Neither calculated nor measured, every value below is a machine-learned model's estimate of what the named method would find. Some random noise has been added.

ML-predicted HSE06 puts the binding energy (energy released when two neutral defects form a neutral pair) for Sc substituting for Mo with an added Li atom on top of the layer as its nearest neighbour in monolayer MoSe2 at 2.21 eV.
Question: For CeO2 containing the Si_O substitutional defect and Ta substituting for Ce as nearest neighbours, what is the pair dissociation energy (energy needed to split the neutral pair into isolated neutral defects) in ML-predicted HSE06? Answer: 3.7 eV.
Question: For an interface between CaGe (CrB type) and Si(110) containing a substitutional Se atom (remark: an idealized interface), what is the interfacial segregation energy (energy at the preferred interface site, taking the semiconductor interior as zero) in ML-predicted r2SCAN? Answer: -2.2 eV.
When SiGe containing B substituting for Si and the Pt_i defect as nearest neighbours is treated with ML-predicted HSE06, the pair binding energy (energy of the isolated neutral defects minus that of the neutral pair) is 1.14 eV.
Applied to Cu(001) on rock salt-type ZrN(001) with 8.4 atoms of N per square nanometre between them (remark: this method has passed no lab check, and failed one on pairs that react), ML-predicted r2SCAN+rVV10 gives the interfacial work of separation (both surfaces relaxed, impurity retained by the one that binds it more strongly) as about 2.5 J/m².
In ML-predicted r2SCAN, the segregation energy (energy change on moving the dopant from inside the semiconductor to its most stable interface site) associated with the CuTe (relaxed from COD 1526237)/Si(110) interface with one S atom in an interstitial position (remark: an idealized interface) is -2.52 eV.
The ML-predicted r2SCAN+rVV10 data give the work of adhesion (energy per area to part the interface into relaxed surfaces, leaving the impurity where the energy is lower) for the Mo(110)/TaN-ended Ta2N(10-11) (ε-Fe2N structure) junction incorporating 5.6 atoms/nm² of N (remark: this method has passed no lab check, and failed one on pairs that react) as 3.24 J/m2.
